Ni3Fe6TeO15 (R32), (11-23) surface, from the bulk band edges / ML-HSE / ionisation energy: 7.33 eV